Q: What does ML-HSE give for monoclinic PdRbF4 in C2/c?
A: The predicted band gap is 2.5 eV.

Task: estimate the ML-r²SCAN result for the (0001) facet of trigonal CuSrC in P-3m1.
Answer: surface energy per unit area 0.6 J m⁻²

Task: estimate the ML-HSE06 + SOC result for In0.6875Ga0.3125P/AlAs0.875P0.125 on InP(110) (remark: this method failed a lab check).
Answer: conduction band step from In0.6875Ga0.3125P to AlAs0.875P0.125 0.4 eV

Task: estimate the ML-r²SCAN result for tetragonal RuZr6O in P4mm.
Answer: intraband plasma frequency 3.3 eV

Q: What does ML-r²SCAN give for monoclinic PtTl2CaSr8Ba3 in P2/m?
A: The G-modulus is 9 GPa.

Q: What does ML-r²SCAN+rVV10 give for Pb(111) bonded to BaF2(111) (fluorite type) (remark: this method failed a lab check)?
A: The W_sep is 0.3 J m⁻².

Task: estimate the ML-r²SCAN+rVV10 result for the (11-1) facet of monoclinic Sn2SiSe6 in C2/c.
Answer: ionisation energy 5.8 eV

Task: estimate the ML-r²SCAN+rVV10 with HSE06 band edges result for Li incorporated on the Hg sublattice (LiHg) in orthorhombic Cd2HgSe2S in Cmc21 (in the growth limit that most favours this defect) (remark: further charges may be stable).
Answer: formation energy (EF = Eg/2) 0.3 eV

Task: estimate the ML-HSE06 + SOC result for the interface of Al0.6875Ga0.3125N with In0.0625Al0.9375N on a (10−10) GaN substrate (remark: this method failed a lab check).
Answer: valence band step from In0.0625Al0.9375N to Al0.6875Ga0.3125N 0.2 eV

Q: What does ML-HSE06 on a learned potential's paths give for migration of the Ba vacancy in orthorhombic Cu2BaP4 in Fddd (ion charge: 2, path: the easiest)?
A: The activation barrier for hopping is 2.2 eV.

Q: What does ML-r²SCAN+rVV10 give for Zn(0001) bonded to Y2SiO5(001) (X2 oxyorthosilicate type) (remark: this method failed a lab check)?
A: The W_sep is 0.8 J m⁻².

Q: What does ML-r²SCAN give for HfGe2 deposited on diamond(110)?
A: The interfacial energy γ is 3.3 J m⁻².